Please note that all values here are machine-learned estimates of the indicated method's results, not actual calculations or measurements. Some random noise has been added.

The estimated r2SCAN value of the dopant segregation energy (best interface site relative to the semiconductor interior, negative if the interface is preferred) for the CaGe (CrB type)/Si(001) interface with an extra Mn atom between lattice sites (remark: an idealized interface) is about -1.3 eV.
With estimated r2SCAN, the solute segregation energy (energy with the dopant at its preferred interface site less that with it in the semiconductor) for the Cl interstitial at the interface that Ge(001) forms with Au (remark: an idealized interface) is -2.08 eV.
The estimated r2SCAN number for the interfacial segregation energy (energy at the preferred interface site, taking the semiconductor interior as zero) of Ti5Ge3 on SiGe(110) with Mo at an interstitial site at the interface (remark: an idealized interface) is about -1.0 eV.
Estimated r2SCAN | an extra Sc atom between lattice sites at the interface that Si(001) forms with Sb (remark: an idealized interface) | interface segregation energy | -2.0 eV
Checked the estimated r2SCAN bulk-to-interface segregation energy for the amorphous HfO2/Si(001) heterointerface hosting Mn at an interstitial site (remark: an idealized interface; a learned potential made the glass) and got -0.5 eV.
The interfacial segregation energy for a substitutional B atom at the interface of Ge(110) with an overlayer of Ru (hcp) (remark: an idealized interface), according to estimated r2SCAN, is -1.0 eV.
For a system consisting of the Ti2AlN/Si(110) interface with Te on a host lattice site (remark: an idealized interface), the estimated r2SCAN interface segregation energy (lowest-energy interface site minus semiconductor bulk site) is -1.7 eV.
Within estimated r2SCAN, the interface segregation energy for an interstitial Ni atom located at the Si(110)/ZrC boundary (remark: an idealized interface) comes to about -2.3 eV.
The estimated r2SCAN bulk-to-interface segregation energy for the RhSi/Si(110) interface with an interstitial Ta atom (remark: an idealized interface) is -2.6 eV.
The estimated r2SCAN result for the dopant segregation energy (positive if the dopant prefers the semiconductor interior to every interface site) of a single Al atom replacing Si at the junction of LaSn3 (relaxed from COD 5910073) and Si(001) (remark: an idealized interface) is -1.34 eV.
Here the segregation energy for one Al atom in an interstitial position at the plane of contact between Mo3Ge and Si(111) (remark: an idealized interface) is given by estimated r2SCAN as -2.3 eV.
The estimated r2SCAN functional places the best-site segregation energy for Zn at an interstitial site at the boundary between SiGe(110) and a film of Cr (remark: an idealized interface) at -2.0 eV.
For one Ga atom in place of a host Si atom at the interface that SiGe3(001) forms with amorphous Dy0.6Hf0.4O1.7 (remark: an idealized interface; a learned potential made the glass), estimated r2SCAN gives the interfacial dopant segregation energy as -0.3 eV.
Next is interstitial Pt at the plane of contact between V3Sn (relaxed from COD 1540204) and Si(110) (remark: an idealized interface), where estimated r2SCAN puts the bulk-to-interface transfer energy (dopant energy at the best interface site minus that in the semiconductor) at -2.3 eV.
Using estimated r2SCAN, we find that the interface segregation energy for the Au (fcc)/Si(110) interface with interstitial vanadium (remark: an idealized interface) is -1.38 eV.
Next is an interface between Ga and SiGe(001) containing the Zr_i defect (remark: an idealized interface), where estimated r2SCAN puts the interfacial segregation energy (energy at the preferred interface site, taking the semiconductor interior as zero) at -1.90 eV.
